Machine-learning estimates, not calculations

- orthorhombic perovskite-type LaScO₃(010)/Sn(100) interface: ML-predicted r2SCAN+rVV10 (remark: this method failed a lab check: a work of adhesion's change between two substrates) ideal work of separation (W_sep) 1.1 J/m2
- I4/mcm Nb5Si3(110) on P42/mnm ZnF2(100): ML-predicted r2SCAN+rVV10 (remark: this method failed a lab check: work of separation) separation work 1.9 J/m2
- LuIr₂(100)/LaSF(001) junction: ML-predicted r2SCAN+rVV10 (remark: this method failed a lab check: work of separation) separation work 1.6 J/m2
- Fm-3m MgS(100) on P4/nmm BiOF(001): ML-predicted r2SCAN+rVV10 separation work 1.3 J/m2
- TiAl₃(112)/Au(111) junction: ML-predicted r2SCAN+rVV10 separation work 2.9 J/m2
- VIr₃(111)/Hf(0001) junction: ML-predicted r2SCAN+rVV10 separation work 5.7 J/m2
- Lu(0001)/InP(100) junction: ML-predicted r2SCAN+rVV10 (remark: this method failed a lab check: work of separation) separation work 3.1 J/m2
- Zn(0001)/GdAlO₃(110) junction: ML-predicted r2SCAN+rVV10 (remark: this method failed a lab check: work of separation) separation work 0.8 J/m2
- R32 Ni3Se2(10-11) on I41/amd TiO2(112): ML-predicted r2SCAN+rVV10 (remark: this method failed a lab check: work of separation) separation work 0.4 J/m2
- LaSF(001)/SrHfO₃(101) junction: ML-predicted r2SCAN+rVV10 separation work 1.5 J/m2
- CaSe(100)/Zn₂V₂O₇(110) junction: ML-predicted r2SCAN+rVV10 separation work 0.7 J/m2
- LaAsTe(101)/CaGa₂As₂(11-20) junction: ML-predicted r2SCAN+rVV10 separation work 0.6 J/m2
- δ-NbN(100)/ScGe(111) junction: ML-predicted r2SCAN+rVV10 separation work 1.4 J/m2
- Cu(100)/Hf₂N₂S(0001) junction: ML-predicted r2SCAN+rVV10 (remark: this method failed a lab check: work of separation) separation work 1.8 J/m2
- Fe(110)/LaOS(111) junction: ML-predicted r2SCAN+rVV10 (remark: this method failed a lab check: work of separation) separation work 1.2 J/m2
- I4/mmm Pt2Si(100) on Pnma BiCuS2(001): ML-predicted r2SCAN+rVV10 (remark: this method failed a lab check: work of separation) separation work 1.3 J/m2